a-Al2O3 with a Ta3Fe metal gate by ML-DFT-r2SCAN (remark: a learned potential made the glass; this method failed a lab check) => effective work function 3.86 eV
CHf2N4 [P-3m1, no. 164], Ga replacing Hf (Ga_Hf) by ML-DFT-HSE06 (remark: further charges may be stable) => transition level above valence band (0/-1) 0.31 eV
amorphous La68Al13Ti10Mo9 oxide by ML-r²SCAN+rVV10 (remark: a learned potential made the glass) => density 5.76 g/cm³
Ca5Mo2N7 [P-1, no. 2] by ML-DFT-r2SCAN => static dielectric constant 14.8
InAsP (62.5% P)/GaAsSb (93.75% Sb) interface on In0.5Ga0.5As(001) by ML-HSE06+SOC (remark: this method failed a lab check) => hole barrier from the first layer into the second -0.97 eV
a-Al0.59Si0.41O1.24N0.31 by ML-r²SCAN+rVV10 (remark: a learned potential made the glass) => Young's modulus 143 GPa
La [P63/mmc], dilute Ba solute by ML-DFT-r2SCAN => heat of solution from its element 0.49 eV
a-Ge41Se29Si14Ga10Te6 by an ML model of a learned potential => density 4.54 g/cm³
a-Co60B35Te5 by ML-DFT-r2SCAN (remark: a learned potential made the glass) => density 7.85 g/cm³
Al2As4CdSi [I-4, no. 82] by ML-G0W0 with spin-orbit coupling => predicted band gap 2.13 eV
aluminium, Au in dilute solid solution by ML-DFT-r2SCAN => heat of solution from its element -0.47 eV
Ag3InI6 [P-31c] by ML-r²SCAN+rVV10 => electron effective mass 0.40 electron masses
Am3O6Y [R-3, no. 148] by ML-DFT-r2SCAN => mean linear thermal expansion at 300 K 7.9 ppm/K
CaPtF6(01-12)/Bi2Te3(0001) heterointerface by ML-r²SCAN+rVV10 with HSE06 band edges => valence offset (film less substrate) -3.63 eV
As6FeO24Sb3 [R3, no. 146] by ML-r²SCAN+U (remark: without LO-TO splitting) => highest zone-center phonon 1023 cm⁻¹
TaCr2/AlGaN2(0001) by ML-DFT-r2SCAN => interface energy 1.22 J/m²
Bi24CrSb7Te48 [Cm, no. 8] by ML-r²SCAN+rVV10 => formation energy -0.19 eV per atom
Ag6Al6S2SeTe9 [C2, no. 5] by ML-r²SCAN and r²SCAN+rVV10 => static dielectric constant 9.3
single-layer WSe2 with an a-Pr0.7Be0.3O1.35 overlayer by ML-r²SCAN with hybrid band edges (remark: a learned potential made the glass; this method failed a lab check; 4f levels left out) => electron barrier 3.02 eV
Gd2ScN3 [P-3m1], (10-12) surface by ML-DFT-r2SCAN => surface energy 1.04 J/m²
β-Al0.75In0.5Ga0.75O3/β-Al0.25Ga1.75O3 on β-Al0.75Ga1.25O3(001) by an ML model of a dielectric-dependent hybrid+SOC (remark: this method failed a lab check) => hole barrier from the first layer into the second 0.20 eV
Cu(111) bonded to Ti-ended Ti3SiC2(0001) (312 MAX structure) by ML-r²SCAN+rVV10 (remark: this method failed a lab check) => work of separation 4.22 J/m²
Na2InGaTe4 [I-4] by ML-r²SCAN+rVV10 => bulk modulus 24.3 GPa
tetraboron carbide [Cm, no. 8] by ML-DFT-HSE06 => electronic permittivity 6.44